crystal	method	remark	tensile modulus [GPa]
amorphous Fe–Zr–Y alloy (67 at.% Fe, 17 at.% Zr and 16 at.% Y)	ML-r2SCAN	a learned potential made the glass; the modulus is about 15% above a fully relaxed glass's	85